Neural-network predictions for materials that may not exist (not first-principles results).

We ran ML-r²SCAN on orthorhombic Fe₃NiSn₄Pt₃Rh [No. 36] and found that its spectral width of the hyperbolic regime is 0.000 eV.